Estimates for ideal, clean interfaces

Q: What does estimated r2SCAN+rVV10 give for a hexagonal C(0001)/InGaAs2(100) [zincblende (110)] stack (remark: this method failed a lab check: work of separation)?
A: The work of separation is 0.3 J/m².

Q: What does estimated r2SCAN+rVV10 give for a Ni3P(100)/BaAg2(011) stack?
A: The work of separation is 2 J/m².